Estimated by a model fitted to DFT

alpha-quartz GeO2, Sc_Ge–Sn_Ge pair by ML-DFT-HSE06 -> complex binding energy (energy cost of separating the pair) for Sc_Ge• + Sn_Ge× -> (Sc_Ge-Sn_Ge)• 0.34 eV
hafnon (HfSiO4), Y_Hf–C_i pair by surrogate DFT-HSE06 (remark: shallow levels aren't counted) -> (−2/−1) defect level below the bottom of the conduction band 2.29 eV
wurtzite AlN (space group P63mc), Ta_i diffusion, 5+ charge state by ML-estimated DFT-r2SCAN -> migration barrier 2.27 eV
4H-SiC (space group P63mc), Cl on Si's site next to Sc on Si's site by estimated DFT-HSE06 -> complex binding energy (energy cost of separating the pair) for Cl_Si•• + Sc_Si′ -> (Cl_Si-Sc_Si)• 1.26 eV
α-Al2O3 (space group R-3c), F on O's site next to interstitial Fe by ML-estimated DFT-HSE06 -> complex binding energy (energy cost of separating the pair) for F_O• + Fe_i• -> (F_O-Fe_i)•• -0.33 eV
cubic Sc2O3 (space group Ia-3), Nb_Sc–N_i pair by ML-DFT-HSE06 (remark: shallow levels aren't counted) -> (−1/0) defect level above the top of the valence band 3.93 eV
wurtzite ZnO (space group P63mc), Se_O–Fe_i pair by surrogate DFT-HSE06 (remark: shallow levels aren't counted) -> (+1/+2) defect level above the top of the valence band 1.37 eV
diamond (C), Mg_C–Na_C pair by surrogate DFT-HSE06 (remark: shallow levels aren't counted) -> (−3/−2) defect level above the top of the valence band 4.7 eV
diamond cubic Si (space group Fd-3m), C_i–Co_i pair by ML-estimated DFT-HSE06 -> complex binding energy (energy cost of separating the pair) for neutral defects 1.56 eV
monoclinic ZrO2 (space group P21/c), Ni_i diffusion, 1+ charge state by surrogate DFT-r2SCAN -> migration barrier 2.4 eV
zinc-blende SiGe, Sn incorporated on the Si sublattice paired with interstitial vanadium, ordered alloy by ML-DFT-HSE06 -> complex binding energy (energy cost of separating the pair) for Sn_Si× + vanadium_i• -> (Sn_Si-vanadium_i)• 0.18 eV
zinc-blende ZnSe, Be_Zn–H_i pair by ML-DFT-HSE06 -> complex binding energy (energy cost of separating the pair) for Be_Zn× + H_i• -> (Be_Zn-H_i)• 0.39 eV
alpha-quartz SiO2, As_Si–Nb_Si pair by ML-predicted DFT-HSE06 (remark: shallow levels aren't counted) -> (−2/−1) defect level above the top of the valence band 6.94 eV
zinc-blende InP (space group F-43m), Mg_In–Nb_In pair by surrogate DFT-HSE06 (remark: shallow levels aren't counted) -> (−1/0) defect level above the top of the valence band 1.3 eV
alpha-Ge, As_Ge–Zn_Ge pair by ML-DFT-HSE06 -> complex binding energy (energy cost of separating the pair) for neutral defects 1.62 eV
beta-Si3N4 (space group P63/m), C on Si's site next to Li on Si's site by estimated DFT-HSE06 -> complex binding energy (energy cost of separating the pair) for Fermi level in the middle of the gap 0.77 eV